Estimates, from a fitted model

In the case of Cu2Zn0.94Cd0.06SnSe4 (I-4, tetragonal), the room-temperature ML-estimated band gap is 1.1 eV.
In the case of Ga0.75In0.25As0.76Sb0.24, the room-temperature ML-estimated band gap is 0.70 eV.
In the case of Sn0.9Ge0.1Se, the room-temperature ML-estimated band gap is 1.1 eV.
In the case of Al2Zn0.6Cd0.4S4, the room-temperature ML-estimated band gap is 3.3 eV.
In the case of Mg2In2Se5 (P-3m1), the room-temperature ML-estimated band gap is 2.0 eV.
In the case of Ca0.62Sr0.38H2, the room-temperature ML-estimated band gap is 4.0 eV.
In the case of TeMnH8C4, the room-temperature ML-estimated band gap is 1.9 eV.
In the case of Zn0.93In0.07S, the room-temperature ML-estimated band gap is 3.4 eV.
In the case of Cl24Co2Cs6Te3Tl2, the room-temperature ML-estimated band gap is 1.5 eV.
In the case of Zn6S5Cl1.84Br0.16, the room-temperature ML-estimated band gap is 2.9 eV.
In the case of HoIn3S6, the room-temperature ML-estimated band gap is 1.2 eV.
In the case of Mn0.64Ge0.36Se (Pnma, orthorhombic), the room-temperature ML-estimated band gap is 1.9 eV.